A fitted model's guesses for possibly hypothetical materials:

Within ML-HSE06, Co on Zn's site in ZnGa4Sb4S (space group R3m) (remark: further charges may be stable) is found to have a (-/0) defect level above the top of the valence band of 0.48 eV.

Within ML-r²SCAN with HSE06 band edges, Ge_As in Sr₂Zn₂As₃ (space group C2/m) (remark: further charges may be stable) is found to have a (-/0) defect level above the top of the valence band of 0.10 eV.

K_Ba in BaLa₂Sc₂O₇ (space group P4₂/mnm) was studied in ML-r²SCAN with HSE06 band edges (remark: further charges may be stable), where its (-/0) defect level above the top of the valence band equals 0.74 eV.

Within ML-DD-RSH-CAM, Ba on S's site in Ba3ZrS5 (space group P42/nmc) (remark: further charges may be stable) is found to have a (-/0) defect level above the top of the valence band of 2.79 eV.